Surrogate-model predictions

With surrogate r²SCAN+rVV10, we obtain for a V3Ge(111)/TiAl(001) stack a work of separation (WoS) of 4.28 J/m^2.
With surrogate r²SCAN+rVV10, we obtain for a FePt(100)/SrTiO3(100) stack (remark: this method failed a lab check: work of separation) a work of separation (WoS) of 2.34 J/m^2.
Calculations on Fm-3m CdF2(111) on I41/amd BaCu2O2(100) with surrogate r²SCAN+rVV10 yield a work of separation (WoS) of 0.82 J/m^2.
With surrogate r²SCAN+rVV10, we obtain for a TbAs(100)/YGe3(001) stack a work of separation (WoS) of 1.14 J/m^2.
With surrogate r²SCAN+rVV10, we obtain for a Zr3Te(100)/NbC(100) stack a work of separation (WoS) of 2.27 J/m^2.
Calculations on Pt(001) on a CaWO4(112) substrate with surrogate r²SCAN+rVV10 (remark: this method failed a lab check: a work of adhesion's change between two substrates) yield an interfacial cleavage energy of 0.82 J/m^2.
With surrogate r²SCAN+rVV10, we obtain for La(111) on a WO2(100) substrate (remark: this method has passed no lab check, and failed one on pairs that react) an interfacial cleavage energy of 2.24 J/m^2.
With surrogate r²SCAN+rVV10, we obtain for a V3B2(201)/YbPd(110) stack a work of separation (WoS) of 2.96 J/m^2.
With surrogate r²SCAN+rVV10, we obtain for Ca(111) on NbC(110) (rock salt structure) (remark: this method has passed no lab check, and failed one on pairs that react) an interfacial cleavage energy of 3.06 J/m^2.
With surrogate r²SCAN+rVV10, we obtain for P4/mmm TiAlN2(110) [rock salt (100)] on Fm-3m Ac(100) a work of separation (WoS) of 1.42 J/m^2.
With surrogate r²SCAN+rVV10, we obtain for a Ru7B3(11-20)/PbBr2(101) stack (remark: this method failed a lab check: work of separation) a work of separation (WoS) of 1.36 J/m^2.
With surrogate r²SCAN+rVV10, we obtain for a Cu3TaS4(110)/GaSb(110) stack a work of separation (WoS) of 0.65 J/m^2.
Calculations on a CaMoO4(101)/Si2CN4(100) stack with surrogate r²SCAN+rVV10 yield a work of separation (WoS) of 0.91 J/m^2.
With surrogate r²SCAN+rVV10, we obtain for a Ru(0001)/CdCN2(01-12) stack (remark: this method failed a lab check: work of separation) a work of separation (WoS) of 1.32 J/m^2.
Calculations on a TlErS2(0001)/GaP(111)A stack with surrogate r²SCAN+rVV10 yield a work of separation (WoS) of 0.44 J/m^2.
With surrogate r²SCAN+rVV10, we obtain for a TiN(100)/BaO2(001) stack (remark: this method failed a lab check: work of separation) a work of separation (WoS) of 1.5 J/m^2.